crystal & space group & method & mean electron effective mass [m_e] \\
\hline
LiNb6Cl19 & Pmma & ML-r2SCAN+rVV10 & 9.6 \\